{"compound": "film of TaSi2 on SiGe(110)", "method": "ML-r²SCAN with HSE06 band edges", "remark": "this method failed a lab check", "Schottky barrier Φn [eV]": 0.7}
{"compound": "film of Hf2Au on BAs(001)", "method": "ML-r²SCAN with HSE06 band edges", "remark": "this method failed a lab check", "Schottky barrier Φn [eV]": 1.0}
{"compound": "film of LaNi3 on CdTe(001)", "method": "ML-r²SCAN with HSE06 band edges", "remark": "this method failed a lab check", "Schottky barrier Φn [eV]": -0.2}
{"compound": "Hf2Ni on N-terminated diamond(001)", "method": "ML-r²SCAN with HSE06 band edges", "remark": "this method failed a lab check", "Schottky barrier Φn [eV]": 3.5}
{"compound": "film of Yb on 3C-SiC(110)", "method": "ML-r²SCAN with HSE06 band edges", "remark": "this method failed a lab check", "Schottky barrier Φn [eV]": 0.7}
{"compound": "film of NbRh on H-terminated diamond(100)", "method": "ML-r²SCAN with HSE06 band edges", "remark": "this method failed a lab check", "Schottky barrier Φn [eV]": 4.5}
{"compound": "film of La5Si3 on GaN(0001)", "method": "ML-r²SCAN with HSE06 band edges", "remark": "this method failed a lab check", "Schottky barrier Φn [eV]": 0.4}
{"compound": "film of Co2Si on GaSb(110)", "method": "ML-r²SCAN with HSE06 band edges", "remark": "this method failed a lab check", "Schottky barrier Φn [eV]": 0.2}
{"compound": "film of BaSi on 6H-SiC(0001)", "method": "ML-r²SCAN with HSE06 band edges", "remark": "this method failed a lab check", "Schottky barrier Φn [eV]": 0.7}
{"compound": "film of Ta2Ni on InAlP2(001)", "method": "ML-r²SCAN with HSE06 band edges", "remark": "this method failed a lab check", "Schottky barrier Φn [eV]": 1.1}
{"compound": "film of MoIr3 on GaAs(110)", "method": "ML-r²SCAN with HSE06 band edges", "remark": "this method failed a lab check", "Schottky barrier Φn [eV]": 0.4}
{"compound": "Co2Si on Si(111), with segregated Bi", "method": "ML-r²SCAN with HSE06 band edges", "remark": "this method failed a lab check", "Schottky barrier Φn [eV]": 0.4}
{"compound": "TiAl2 on diamond(110)", "method": "ML-r²SCAN with HSE06 band edges", "remark": "this method failed a lab check", "Schottky barrier Φn [eV]": 4.3}
{"compound": "film of Zr2Ni on InGaP2(001)", "method": "ML-r²SCAN with HSE06 band edges", "remark": "this method failed a lab check", "Schottky barrier Φn [eV]": 0.7}
{"compound": "film of Re2P on Si(100), with Sc segregation", "method": "ML-r²SCAN with HSE06 band edges", "remark": "this method failed a lab check", "Schottky barrier Φn [eV]": 0.4}
{"compound": "film of PtGe on α-Ga2O3(0001)", "method": "ML-r²SCAN with HSE06 band edges", "remark": "this method failed a lab check", "Schottky barrier Φn [eV]": 1.4}
{"compound": "film of HfRu on Ga2AsP(110)", "method": "ML-r²SCAN with HSE06 band edges", "remark": "this method failed a lab check", "Schottky barrier Φn [eV]": 0.9}
{"compound": "film of BePd on AlGaN2(000-1)", "method": "ML-r²SCAN with HSE06 band edges", "remark": "this method failed a lab check", "Schottky barrier Φn [eV]": 2.1}
{"compound": "film of TiPt8 on O-terminated diamond(111)", "method": "ML-r²SCAN with HSE06 band edges", "remark": "this method failed a lab check", "Schottky barrier Φn [eV]": 3.7}
{"compound": "film of ErZn12 on 6H-SiC(0001)", "method": "ML-r²SCAN with HSE06 band edges", "remark": "this method failed a lab check; 4f levels left out", "Schottky barrier Φn [eV]": 1.2}
{"compound": "film of ErGa3 on CdTe(110)", "method": "ML-r²SCAN with HSE06 band edges", "remark": "this method failed a lab check; 4f levels left out", "Schottky barrier Φn [eV]": 0.0}
{"compound": "film of YGa6 on 6H-SiC(0001)", "method": "ML-r²SCAN with HSE06 band edges", "remark": "this method failed a lab check", "Schottky barrier Φn [eV]": 0.9}
{"compound": "film of NiSi on AlN(0001)", "method": "ML-r²SCAN with HSE06 band edges", "remark": "this method failed a lab check", "Schottky barrier Φn [eV]": 2.7}
{"compound": "film of YGa2 on Ga2AsSb(001)", "method": "ML-r²SCAN with HSE06 band edges", "remark": "this method failed a lab check", "Schottky barrier Φn [eV]": -0.1}
{"compound": "film of TaB2 on β-Ga2O3(100)", "method": "ML-r²SCAN with HSE06 band edges", "remark": "this method failed a lab check", "Schottky barrier Φn [eV]": 0.3}
{"compound": "film of VPd3 on 3C-SiC(110)", "method": "ML-r²SCAN with HSE06 band edges", "remark": "this method failed a lab check", "Schottky barrier Φn [eV]": 0.6}
{"compound": "film of MoNi4 on AlP(001)", "method": "ML-r²SCAN with HSE06 band edges", "remark": "this method failed a lab check", "Schottky barrier Φn [eV]": 0.8}
{"compound": "IrO2 on Si(001)", "method": "ML-r²SCAN with HSE06 band edges", "remark": "this method failed a lab check", "Schottky barrier Φn [eV]": 0.6}
{"compound": "film of Pd on ZnO(0001)", "method": "ML-r²SCAN with HSE06 band edges", "remark": "this method failed a lab check", "Schottky barrier Φn [eV]": 0.7}
{"compound": "PtSn on β-Ga2O3(-201)", "method": "ML-r²SCAN with HSE06 band edges", "remark": "this method failed a lab check", "Schottky barrier Φn [eV]": 0.8}
{"compound": "film of Fe5Si3 on N-terminated diamond(100)", "method": "ML-r²SCAN with HSE06 band edges", "remark": "this method failed a lab check", "Schottky barrier Φn [eV]": 3.2}
{"compound": "film of PtAl2 on Si(110), with O segregation", "method": "ML-r²SCAN with HSE06 band edges", "remark": "this method failed a lab check", "Schottky barrier Φn [eV]": 0.6}